Surrogate-model predictions

Within ML-r2SCAN+rVV10, P21/m TaS3(10-1) on P6/mmm ZrB2(11-20) is found to have an ideal work of separation of 1.24 J/m^2.
Within ML-r2SCAN+rVV10, P63/mmc Ru(0001) on I4/mmm Bi2O2Se(112) (remark: this method failed a lab check: work of separation) is found to have an ideal work of separation of 1.68 J/m^2.
Ag(111) on NiGe(210) (MnP structure) was studied in ML-r2SCAN+rVV10 (remark: this method has passed no lab check, and failed one on pairs that react), where its ideal work of separation equals 1.88 J/m^2.
Within ML-r2SCAN+rVV10, a SnSe(100) (Pnma)/orthorhombic ZnSb(001) stack is found to have an ideal work of separation of 0.29 J/m^2.
Within ML-r2SCAN+rVV10, a cubic ScAl3(100)/cubic BaSnO3(100) stack (remark: this method failed a lab check: work of separation) is found to have an ideal work of separation of 2.86 J/m^2.
Within ML-r2SCAN+rVV10, a cubic Laves phase PrPt2(100)/tetragonal SnF4(001) stack (remark: this method failed a lab check: work of separation) is found to have an ideal work of separation of 2.64 J/m^2.
Within ML-r2SCAN+rVV10, an α-Pt2Si(112)/cubic SrMg(100) stack is found to have an ideal work of separation of 3.24 J/m^2.
a cubic PtSn2(111)/tetragonal Ti5Si4(100) stack was studied in ML-r2SCAN+rVV10, where its ideal work of separation equals 2.1 J/m^2.